Estimated by a model fitted to DFT

Q: What does ML-predicted HSE06 hybrid DFT give for the fluorine-lutetium pair (FO–LuHf) in HfZrO₄ (Pc, #7) (an ordered alloy)?
A: The binding energy for Fermi energy at the conduction band edge (positive if bound) is 0.15 eV.

Q: What does ML-estimated HSE06 hybrid DFT give for Mg on Al's site next to interstitial Fe in α-Al2O3 (R-3c)?
A: The binding energy for Fermi energy at mid-gap (positive if bound) is 0.66 eV.

Q: What does surrogate HSE06 hybrid DFT give for the boron-bismuth pair (BC–BiC) in 4H-SiC (P6₃mc, #186)?
A: The binding energy for (B_C-Bi_C)• from B_C× + Bi_C• (positive if bound) is 0.98 eV.

Q: What does ML-HSE06 hybrid DFT give for the boron-strontium pair (BZr–SrZr) in m-ZrO₂?
A: The binding energy for Fermi energy at the conduction band edge (positive if bound) is 0.37 eV.

Task: estimate the ML-HSE06 hybrid DFT result for Au on Si's site next to Pt on Si's site in diamond cubic Si (Fd-3m).
Answer: binding energy for (Au_Si-Pt_Si)× from Au_Si× + Pt_Si× (positive if bound) 1.48 eV

Task: estimate the ML-estimated HSE06 hybrid DFT result for the yttrium-fluorine pair (Y_Hf–Fᵢ) in o-HfO₂ (Pca2₁, #29).
Answer: binding energy for (Y_Hf-Fᵢ)• from Y_Hf× + Fᵢ• (positive if bound) 0.95 eV

Q: What does estimated HSE06 hybrid DFT give for the lanthanum-fluorine pair (La_In–Fᵢ) in InGaZnO₄ (P2/m, #10) (an ordered alloy)?
A: The binding energy for (La_In-Fᵢ)× from La_In× + Fᵢ× (positive if bound) is 0.61 eV.

Q: What does estimated HSE06 hybrid DFT give for a vacancy of N next to interstitial Mn in wurtzite GaN (P63mc)?
A: The binding energy for (Vac_N-Mnᵢ)•• from Vac_N• + Mnᵢ• (positive if bound) is 0.97 eV.

Q: What does ML-predicted HSE06 hybrid DFT give for Ca on Ga's site next to Se on O's site in beta-Ga2O3 (C2/m)?
A: The binding energy for Fermi energy at the conduction band edge (positive if bound) is -0.15 eV.

Task: estimate the surrogate HSE06 hybrid DFT result for Zn on Y's site next to interstitial Ni in cubic Y2O3 (Ia-3).
Answer: binding energy for neutral pair from neutral constituents (positive if bound) 3.26 eV

Task: estimate the estimated HSE06 hybrid DFT result for the nitrogen-copper pair (N_As–Cuᵢ) in GaAs.
Answer: binding energy for Fermi energy at the valence band edge (positive if bound) 0.19 eV

Q: What does estimated HSE06 hybrid DFT give for the cadmium-potassium pair (Cd_Al–Kᵢ) in AlN?
A: The binding energy for (Cd_Al-Kᵢ)× from Cd_Al′ + Kᵢ• (positive if bound) is 0.76 eV.

Task: estimate the estimated HSE06 hybrid DFT result for the carbon-lithium pair (C_N–Liᵢ) in BN (F4̄3m, #216).
Answer: binding energy for Fermi energy at mid-gap (positive if bound) 1.26 eV

Task: estimate the ML-HSE06 hybrid DFT result for the barium-tantalum pair (BaW–TaW) in 2H-WSe₂ (P6₃/mmc, #194).
Answer: binding energy for (Ba_W-Ta_W)• from Ba_W• + Ta_W′ + h⁺ (positive if bound) 0.82 eV

Q: What does ML-HSE06 hybrid DFT give for Cl on O's site next to N on O's site in bixbyite In2O3 (Ia-3)?
A: The binding energy for neutral pair from neutral constituents (positive if bound) is 1.27 eV.

Task: estimate the ML-estimated HSE06 hybrid DFT result for the carbon-zinc pair (CSi–ZnSi) in alpha-quartz SiO₂ (P3₂21, #154).
Answer: binding energy for (C_Si-Zn_Si)• from C_Si• + Zn_Si× (positive if bound) 1.33 eV